According to ML-r2SCAN+rVV10 with HSE06 band edges, the interface between Pt3Sn (111) and YVO4 (100) has an electron barrier of 0.66 eV.
According to ML-r2SCAN+rVV10 with HSE06 band edges, Hf(0001) on MgO(110) (rock salt structure) has an electron barrier of 2.21 eV.
At the ML-r2SCAN+rVV10 with HSE06 band edges level, Al(001) on LaScO3(100) (orthorhombic perovskite structure) shows an electron barrier of 1.67 eV.
According to ML-r2SCAN+rVV10 with HSE06 band edges, the interface between Pt (001) and YTaO4 (−111) has an electron barrier of 2.59 eV.
According to ML-r2SCAN+rVV10 with HSE06 band edges, the interface between Be (0001) and LaInO3 (100) has an electron barrier of 0.93 eV.
According to ML-r2SCAN+rVV10 with HSE06 band edges, the interface between Zn (0001) and AlF3 (11−20) has an electron barrier of 1.31 eV.
At the ML-r2SCAN+rVV10 with HSE06 band edges level, the interface between Pd (001) and MgF2 (101) shows an electron barrier of 3.79 eV.
According to ML-r2SCAN+rVV10 with HSE06 band edges, the interface between CoAl (110) and Ca-terminated CaSnO3 (010) has an electron barrier of 0.34 eV.
According to ML-r2SCAN+rVV10 with HSE06 band edges, Os(0001) on BaO(001) (rock salt structure) has an electron barrier of 1.96 eV.
At the ML-r2SCAN+rVV10 with HSE06 band edges level, the interface between Pd (001) and Sr-terminated SrHfO3 (101) shows an electron barrier of 3.11 eV.
According to ML-r2SCAN+rVV10 with HSE06 band edges, the interface between Li (110) and tetragonal zirconia-type ZrO2 (101) has an electron barrier of 0.73 eV.
At the ML-r2SCAN+rVV10 with HSE06 band edges level, Au(111) on SrMoO4(112) (scheelite structure) shows an electron barrier of 1.89 eV.
At the ML-r2SCAN+rVV10 with HSE06 band edges level, Bi(0001) on InTaO4(−111) (wolframite structure) shows an electron barrier of 2.02 eV.
At the ML-r2SCAN+rVV10 with HSE06 band edges level, the interface between Co (0001) and Cu2O (111) shows an electron barrier of 0.94 eV.
According to ML-r2SCAN+rVV10 with HSE06 band edges, the interface between Au (001) and LaGaO3 (100) has an electron barrier of 2.49 eV.
At the ML-r2SCAN+rVV10 with HSE06 band edges level, the interface between Pt (001) and LaAlO3 (10−14) shows an electron barrier of 2.37 eV.